Predictions of a model fitted to DFT for known or invented materials:

[ML-r2SCAN+rVV10 with HSE06 band edges] monoclinic TaAs2 (20-1)/Ba3Sb14 (001) [P21/c] (remark: this method failed a lab check): electron barrier height = 0.47 eV
[ML-r2SCAN+rVV10 with HSE06 band edges] P63/mmc V2AlC(0001) on P-3m1 Rb2PtC2(10-10) (remark: this method failed a lab check): electron barrier height = 1.36 eV
[ML-r2SCAN+rVV10 with HSE06 band edges] tetragonal TiAl (101)/SiC (110) [F-43m] (remark: this method failed a lab check): electron barrier height = 0.46 eV
[ML-r2SCAN+rVV10 with HSE06 band edges] tetragonal TiAl (101)/orthorhombic MgSiN2 (010) (remark: this method failed a lab check): electron barrier height = 2.55 eV
[ML-r2SCAN+rVV10 with HSE06 band edges] hexagonal LaCu2 (0001)/orthorhombic Ag2GeO3 (011) (remark: this method failed a lab check): electron barrier height = -0.21 eV
[ML-r2SCAN+rVV10 with HSE06 band edges] cubic LaMg (100)/cubic In2O3 (100) (remark: this method failed a lab check): electron barrier height = -0.75 eV
[ML-r2SCAN+rVV10 with HSE06 band edges] cubic NiSi2 (111)/tetragonal InGaSb2 (100) [zincblende (110)] (remark: this method failed a lab check): electron barrier height = -0.05 eV
[ML-r2SCAN+rVV10 with HSE06 band edges] cubic Ta (110)/orthorhombic InGaN2 (010) [wurtzite (10-10)] (remark: this method failed a lab check): electron barrier height = -0.17 eV
[ML-r2SCAN+rVV10 with HSE06 band edges] cubic VN (100)/monoclinic HfO2 (10-1) (remark: this method failed a lab check): electron barrier height = 1.99 eV
[ML-r2SCAN+rVV10 with HSE06 band edges] tetragonal PdHg (101)/cubic SrO (100) (remark: this method failed a lab check): electron barrier height = 2.71 eV
[ML-r2SCAN+rVV10 with HSE06 band edges] cubic LaSn3 (100)/hexagonal CuAlO2 (10-10) (remark: this method failed a lab check): electron barrier height = 1.03 eV
[ML-r2SCAN+rVV10 with HSE06 band edges] hexagonal Ti (10-10)/tetragonal BAsO4 (100) (remark: this method failed a lab check): electron barrier height = 1.65 eV